Output of a DFT surrogate for known or invented materials (not first-principles results):

With ML-r²SCAN with HSE06 band edges, we obtain for an antimony atom occupying a tin lattice site (Sb(Sn)) in monoclinic CsSnPSe4 (space group P2_1/c) (in the growth regime where the defect forms most readily) (remark: further charges may be stable) a formation energy with the Fermi level at midgap of 0.53 eV.
With ML-r²SCAN+rVV10, we obtain for a-As19Ge34Se47 (remark: a learned potential made the glass) a ρ of 4.57 g/cm^3.
Calculations on β-AlGaO3/β-Al1.5In0.25Ga0.25O3, coherently strained to (−201)-oriented β-Al0.75Ga1.25O3 with an ML model of a dielectric-dependent hybrid with spin–orbit coupling (remark: this method failed a lab check) yield a CBO (β-Al1.5In0.25Ga0.25O3 relative to β-AlGaO3) of 0.14 eV.
With ML-r²SCAN with HSE06 band edges, we obtain for ZnO(10-10) with an YNi3 overlayer (remark: this method failed a lab check) a Schottky barrier to the conduction band of -0.31 eV.
With ML-r²SCAN+rVV10, we obtain for a-Si0.41Ge0.33Al0.26O1.87 (remark: a learned potential made the glass) a ρ of 2.90 g/cm^3.
With ML-r²SCAN+rVV10, we obtain for CuZn(110)/zircon-type ZrSiO4(101) (remark: this method failed a lab check) an interfacial work of separation of 1.08 J m⁻².
Calculations on cubic Dy2Zr2O7 (space group Fd-3m) with ML-r²SCAN yield a hole effective mass of 1.37 m0.
With ML-r²SCAN, we obtain for crystalline RuMo in contact with ZrO2 (remark: a learned potential made the glass; this method failed a lab check) an effective work function of 4.12 eV.
With ML-r²SCAN+rVV10 with HSE06 band edges, we obtain for Rh(001)/scheelite-type LiYF4(112) a Schottky barrier to the conduction band of 4.52 eV.
With ML-r²SCAN+rVV10 with HSE06 band edges, we obtain for CuAu(101)/monazite-type LaPO4(001) a Schottky barrier to the conduction band of 3.57 eV.
With ML-HSE06, we obtain for triclinic La2TiCo4As4 (space group P-1) a predicted band gap of 0.00 eV.
Calculations on the (1 2 1) surface plane of monoclinic CoMnO3 (space group P2_1/m) (from the bulk band edges) with ML-r²SCAN+U yield an E_vac − E_VBM of 6.48 eV.